Within ML-r²SCAN + SOC, MnKH3 (P1) is found to have a valence spin splitting of 2.50 meV.

MnZrB4 (I-4m2) was studied in ML-r2SCAN, where its permittivity at 633 nm (ε1) equals 3.2.